ML-DFT (r2SCAN) gives CaYAuAg (F-43m) a reflectance (λ = 650 nm) of 57.9 %. ML-DFT (r2SCAN) predicts that ScCu7Zn5 (Imm2) has a reflectance (λ = 650 nm) of 77.3 %. ML-DFT (r2SCAN) gives Zn₃Mn₂Al (P4/mmm) a reflectance (λ = 650 nm) of 61.6 %. ML-DFT (r2SCAN) gives I5Ba4Zn (P4/mmm) a reflectance (λ = 650 nm) of 19.1 %. ML-DFT (r2SCAN) predicts that Zr₃AuRhCuAl₃ (P6̄) has a reflectance (λ = 650 nm) of 57.1 %. ML-DFT (r2SCAN) gives La₂PtPdGa₄ (Amm2) a reflectance (λ = 650 nm) of 55.5 %. ML-DFT (r2SCAN) gives Ba₂PdSn₃ (Fmmm) a reflectance (λ = 650 nm) of 42.7 %. ML-DFT (r2SCAN) predicts that Zr₅Ta₂Sn₃Ge₃Bi₂ (P3m1) has a reflectance (λ = 650 nm) of 49.3 %. ML-DFT (r2SCAN) predicts that Si₃Zn₃O (Amm2) has a reflectance (λ = 650 nm) of 41.9 %. ML-DFT (r2SCAN) gives HfAu₂Zn (Fd3̄m) a reflectance (λ = 650 nm) of 57.4 %. ML-DFT (r2SCAN) predicts that Ca₂Sn₆Bi₂Pd₃ (Imm2) has a reflectance (λ = 650 nm) of 64.6 %. ML-DFT (r2SCAN) predicts that Ti4NbAlPd5C2 (P-6) has a reflectance (λ = 650 nm) of 53.7 %. ML-DFT (r2SCAN) gives AlP₃ (R3̄m) a reflectance (λ = 650 nm) of 44.3 %. ML-DFT (r2SCAN) gives YCu₂Al₂ (I4/mmm) a reflectance (λ = 650 nm) of 62.4 %. ML-r2SCAN+rVV10 gives La₄AsSe₃ (Cmmm) a reflectance (λ = 650 nm) of 13.3 %. ML-DFT (r2SCAN) predicts that ScCaCuSi3 (Cm) has a reflectance (λ = 650 nm) of 48.7 %. ML-DFT (r2SCAN) predicts that AcBiRu2Si4 (Pm) has a reflectance (λ = 650 nm) of 45.0 %. ML-r2SCAN+rVV10 gives Co₃In₃P₄ (P2₁/m) a reflectance (λ = 650 nm) of 50.3 %. ML-DFT (r2SCAN) gives BaScAl₂Si₂ (P3̄m1) a reflectance (λ = 650 nm) of 46.4 %. ML-DFT (r2SCAN) gives Y3RhGa3 (C2/m) a reflectance (λ = 650 nm) of 51.3 %. ML-DFT (r2SCAN) gives CaGdPt₄ (F4̄3m) a reflectance (λ = 650 nm) of 56.4 %. ML-DFT (r2SCAN) predicts that Sr₅Al₅Bi (P6̄m2) has a reflectance (λ = 650 nm) of 53.5 %. ML-DFT (r2SCAN) predicts that Ca₂Ge₈Al (P4/mmm) has a reflectance (λ = 650 nm) of 74.7 %. ML-DFT (r2SCAN) predicts that SrIrGa₆ (P4/mmm) has a reflectance (λ = 650 nm) of 61.4 %. ML-DFT (r2SCAN) gives Ta₃GeN₄ (Pm3̄m) a reflectance (λ = 650 nm) of 78.6 %. ML-DFT (r2SCAN) predicts that Y₂Pt₄Al₃Ti (P4̄m2) has a reflectance (λ = 650 nm) of 55.3 %. ML-DFT (r2SCAN) predicts that LaPd₂PtSi (P4mm) has a reflectance (λ = 650 nm) of 54.3 %. ML-DFT (r2SCAN) predicts that ZnAg7Al4 (Cmcm) has a reflectance (λ = 650 nm) of 66.8 %. ML-DFT (r2SCAN) predicts that Mn₂Cr₃Te₅ (P1) has a reflectance (λ = 650 nm) of 33.0 %. ML-DFT (r2SCAN) gives HfNi₁₉As₄P₄ (C2/m) a reflectance (λ = 650 nm) of 57.1 %. ML-DFT (r2SCAN) predicts that AgPd₄Se₈ (F4̄3m) has a reflectance (λ = 650 nm) of 51.2 %. ML-DFT (r2SCAN) predicts that Hf₄NbAg₃ (C2/c) has a reflectance (λ = 650 nm) of 57.4 %.